Surrogate-model predictions

When phosphorus replacing an oxygen atom beside aluminum replacing a zirconium atom in monoclinic ZrO2 (P21/c) is calculated with ML-estimated HSE06, the complex binding energy with E_F at mid-gap is 2.38 eV.
We ran ML-HSE06 on a nearest-neighbor pair of a Na interstitial and an As atom occupying a Si site in zinc-blende SiGe (an ordered alloy) and found that its binding energy, neutral complex from neutral partners is 0.16 eV.
We ran ML-estimated HSE06 on interstitial Cl next to interstitial K in germanium (remark: shallow levels aren't counted) and found that its transition level above valence band (+2/+1) is 0.41 eV.
We ran ML-estimated HSE06 on a complex of Cl substituting for N and substitutional Si on the Al sublattice in wurtzite AlN (P63mc) (remark: shallow levels aren't counted) and found that its position of the 0/-1 level above the VBM is 5.44 eV.
We ran ML-predicted r2SCAN on Al_int in charge state -1 in GaAs (zinc-blende) and found that its migration barrier is 1.14 eV.
When a complex of substitutional Sb on the Hf site and Se at a site normally held by O at nearest-neighbour separation in HfZrO4 (Pc) (an ordered alloy) is calculated with surrogate HSE06 (remark: shallow levels aren't counted), the +3/+1 charge-state transition energy above the VBM is 1.54 eV.
When Cr at an interstitial site adjacent to S occupying one C site in 4H-SiC is calculated with ML-predicted HSE06, the fixed-charge binding energy for S_C(+2) + Cr_i(0) → S_C–Cr_i(+2) is 0.27 eV.
When W in interstitial configuration in charge state +3 in α-Al2O3 is calculated with surrogate r2SCAN, the energy barrier for diffusion (excluding formation) is 3.38 eV.
We ran ML-predicted r2SCAN on interstitial vanadium diffusion in bulk 2H-molybdenum(IV) sulfide (+1 charge state) and found that its migration barrier is 1.1 eV.
When La substituting for Ga adjacent to Ge on the Ga sublattice in InGaZnO4 (P2/m) (an ordered alloy) is calculated with ML-predicted HSE06, the binding energy associated with Ge_Ga(+1) + La_Ga(0) → Ge_Ga–La_Ga(+1) is 0.1 eV.
We ran ML-HSE06 on S substituting for N paired with As at a site normally held by B at nearest-neighbour distance in cubic BN (remark: shallow levels aren't counted) and found that its ε(+3/+1) referenced to the valence band edge is 2.55 eV.
When Te(N) diffusing via V(N) in charge state -2 in Si2N2O (Cmc21) (orthorhombic) is calculated with surrogate r2SCAN, the long-range migration barrier is 4.71 eV.
We ran surrogate HSE06 on silicon in place of one nitrogen atom paired with a carbon interstitial in wurtzite GaN (remark: shallow levels aren't counted) and found that its ε(+1/0) measured down from the conduction band edge is 0.86 eV.
When a complex of Ag in place of one Ga atom and a Re_Ga substitution in β-Ga2O3 is calculated with estimated HSE06, the binding energy in the neutral charge state is 4.39 eV.
When the nearest-neighbour configuration of the Cd_Hf substitutional defect and Ti substituting for Hf in HfO2 (Pca21) is calculated with ML-HSE06, the energy gain upon Cd_Hf(+1) + Ti_Hf(0) → Cd_Hf–Ti_Hf(+1) is 0.39 eV.
We ran ML-estimated HSE06 on a complex of La substituting for Zn and N at a S site in zinc-blende ZnS (F-43m) and found that its binding energy, neutral complex from neutral partners is 4.01 eV.
We ran ML-HSE06 on a sodium interstitial beside titanium at a lanthanum site in rhombohedral LaAlO3 and found that its energy released by the reaction Ti_La(-1) + Na_i(+1) → Ti_La–Na_i(0) is 0.63 eV.
We ran estimated HSE06 on Pd on the C sublattice adjacent to one Cu atom in an interstitial position in cubic diamond (C) (remark: shallow levels aren't counted) and found that its location of ε(+1/0) above the valence band edge is 1.51 eV.
When the first-neighbour pair formed by P substituting for N and Hf substituting for Si in β-Si3N4 is calculated with ML-estimated HSE06, the binding energy (positive if they attract) (between neutral defects) is -0.22 eV.
When vacancy-assisted Zr on Si sites (with V_Si) carrying total charge 0 in silicon is calculated with ML-r2SCAN, the long-range migration barrier is 2.24 eV.
We ran ML-estimated r2SCAN on migration of interstitial Ga in Y3Al5O12 (Ia-3d) (garnet, charge +1) and found that its rate-limiting migration barrier is 0.77 eV.
We ran estimated r2SCAN on S_int^+1 in ZnSe (zinc-blende) and found that its migration barrier is 0.71 eV.
When the Cu_Si-Cu_Si complex in hafnon, HfSiO4 is calculated with ML-HSE06, the binding energy of the neutral pair is 0.8 eV.
When the first-neighbour pair formed by Sr at a site normally held by La and one As atom in place of a host O atom in hexagonal La2O3 is calculated with ML-estimated HSE06 (remark: shallow levels aren't counted), the energy of the -1/-2 transition above the valence band top is 2.87 eV.
We ran estimated HSE06 on vacancy-assisted Br on O sites (with V_O) in charge state +1 in ZrSiO4 (zircon-type) and found that its migration barrier is 4.24 eV.
When the Ag_W-In_W pair in bulk 2H-WSe2 is calculated with ML-estimated HSE06 (remark: shallow levels aren't counted), the -1/-2 ionization level above the VBM is 0.89 eV.
We ran ML-HSE06 on an extra Li atom between lattice sites next to the Li interstitial in α-quartz SiO2 and found that its binding energy evaluated at the valence band's top is -1.17 eV.
We ran surrogate HSE06 on the Zn_In-H_i complex in CuAu-I ordered InGaAs2 (P-4m2) (an ordered alloy) and found that its binding energy (positive if they attract) (between neutral defects) is 1.32 eV.
When one K atom in place of a host In atom directly beside substitutional Ti on the In site in bixbyite In2O3 is calculated with ML-estimated HSE06, the binding energy associated with K_In(0) + Ti_In(+1) → K_In–Ti_In(+1) is 0.61 eV.
We ran ML-r2SCAN on Sb atom at an interstitial site [+1] in bixbyite Sc2O3 and found that its kinetic barrier to long-range diffusion is 1.22 eV.
When Sr migration by the vacancy mechanism in BAs (F-43m) (zinc-blende, on B's site, paired with a vacancy of B, charge +2) is calculated with ML-HSE06, the hopping barrier for long-range diffusion is 3.81 eV.
We ran ML-predicted r2SCAN on diffusing Al interstitials with charge -1 in Y2O3 (Ia-3) (bixbyite) and found that its activation energy for migration is 1.28 eV.